Machine-learning estimates for known or invented materials.

With ML-r²SCAN with HSE06 band edges, we obtain for Nb on W's site in Sr4Mo3WO16 (C2/c) (remark: further charges may be stable) an acceptor level (0/-1) above E_v of 1.45 eV.